Machine-learning estimates, not calculations

| Compound | Space group | Case | Functional | E$_{b}$ (> 0 is attractive) for (Ga$_{W}$-F$_{i}$)$^{3-}$ from Ga$_{W}^{2-}$ + F$_{i}^{-}$ [eV] |
|---|---|---|---|---|
| tungstenite (tungsten disulfide) | P6$_{3}$/mmc | complex formed by a Ga-for-W substitution and a F interstitial defect | ML-estimated hybrid DFT (HSE06) | -0.76 |